{"compound": "Co18Pd3Pt6Rh5", "space_group": "P42/mmc", "method": "ML-r2SCAN", "E_coh [eV per atom]": 4.99}
{"compound": "HgCeI6", "space_group": "P-31c, #163", "method": "ML-r2SCAN+rVV10", "E_coh [eV per atom]": 2.63}
{"compound": "Ge14Cl10CdO12S2", "space_group": "P21/c, #14", "method": "ML-r2SCAN+rVV10", "E_coh [eV per atom]": 4.06}
{"compound": "Ti2RuIr", "space_group": "P4/mmm", "method": "ML-r2SCAN", "E_coh [eV per atom]": 6.61}
{"compound": "Li2TiN2", "space_group": "C2/c", "method": "ML-r2SCAN", "E_coh [eV per atom]": 4.67}
{"compound": "Ba5In2N2", "space_group": "C2/m, #12", "method": "ML-r2SCAN+rVV10", "E_coh [eV per atom]": 3.50}
{"compound": "Mg2Ag4Ga", "space_group": "P1, #1", "method": "ML-r2SCAN", "E_coh [eV per atom]": 2.63}
{"compound": "Y5Au2Al2", "space_group": "Cmce, #64", "method": "ML-r2SCAN", "E_coh [eV per atom]": 4.50}
{"compound": "C8H18N3Tl3V", "space_group": "P21", "method": "ML-r2SCAN+rVV10", "E_coh [eV per atom]": 4.08}
{"compound": "RbCu2Al3O6", "space_group": "R-3m, #166", "method": "ML-r2SCAN", "E_coh [eV per atom]": 5.43}
{"compound": "RhAl8", "space_group": "I4/mmm, #139", "method": "ML-r2SCAN", "E_coh [eV per atom]": 4.03}
{"compound": "Na2MgGeS4", "space_group": "R3", "method": "ML-r2SCAN+rVV10", "E_coh [eV per atom]": 3.68}
{"compound": "PaU2Se6", "space_group": "Immm, #71", "method": "ML-r2SCAN", "E_coh [eV per atom]": 5.25}
{"compound": "Pb3VS5", "space_group": "Pnma, #62", "method": "ML-r2SCAN+rVV10", "E_coh [eV per atom]": 4.03}
{"compound": "Ti6Fe16Si7", "space_group": "I212121, #24", "method": "ML-r2SCAN", "E_coh [eV per atom]": 5.06}
{"compound": "Ba2Ca2TiGePb2", "space_group": "P4mm", "method": "ML-r2SCAN", "E_coh [eV per atom]": 3.41}
{"compound": "Y2Ni2Si", "space_group": "Immm", "method": "ML-r2SCAN", "E_coh [eV per atom]": 5.09}
{"compound": "Ni3IrGa2", "space_group": "P2/m, #10", "method": "ML-r2SCAN", "E_coh [eV per atom]": 4.74}
{"compound": "CsRb2VSe3S", "space_group": "Pnma, #62", "method": "ML-r2SCAN+rVV10", "E_coh [eV per atom]": 3.66}
{"compound": "Na8Cd2B2S7O7", "space_group": "Pc, #7", "method": "ML-r2SCAN", "E_coh [eV per atom]": 4.04}
{"compound": "Zr5RuRh4", "space_group": "P4/mmm, #123", "method": "ML-r2SCAN", "E_coh [eV per atom]": 6.45}
{"compound": "Pr2CaP", "space_group": "R-3m, #166", "method": "ML-r2SCAN+rVV10", "E_coh [eV per atom]": 4.40}
{"compound": "Cu3Si2S2", "space_group": "R-3m", "method": "ML-r2SCAN", "E_coh [eV per atom]": 4.04}
{"compound": "Li3AgPu2S6", "space_group": "P-1, #2", "method": "ML-r2SCAN", "E_coh [eV per atom]": 4.12}
{"compound": "ordered SrMg2As0.5P1.5", "space_group": "P-3m1, #164", "method": "ML-r2SCAN+rVV10", "E_coh [eV per atom]": 3.62}
{"compound": "MnSi2Pd9Ru", "space_group": "P4/mmm, #123", "method": "ML-r2SCAN", "E_coh [eV per atom]": 4.67}
{"compound": "MgAl2SnSb4", "space_group": "I-42m", "method": "ML-r2SCAN+rVV10", "E_coh [eV per atom]": 3.19}
{"compound": "V12MnGe3", "space_group": "Pmmm, #47", "method": "ML-r2SCAN", "E_coh [eV per atom]": 4.75}
{"compound": "Ra2CePaP4", "space_group": "P2/m, #10", "method": "ML-r2SCAN+rVV10", "E_coh [eV per atom]": 5.00}
{"compound": "HfCuPt2", "space_group": "P4/mmm, #123", "method": "ML-r2SCAN", "E_coh [eV per atom]": 6.31}
{"compound": "In2Ti9N8", "space_group": "R-3m, #166", "method": "ML-r2SCAN", "E_coh [eV per atom]": 6.15}
{"compound": "ThMn9Si2", "space_group": "I41/amd, #141", "method": "ML-r2SCAN", "E_coh [eV per atom]": 3.91}